orthorhombic ZnSiO3 (Pnma) was studied in ML-r2SCAN, where its second-order elastic constant C66 equals 142.7 GPa. Within ML-r2SCAN+rVV10, triclinic Hf2TeO6 (P-1) is found to have a second-order elastic constant C66 of 71.0 GPa.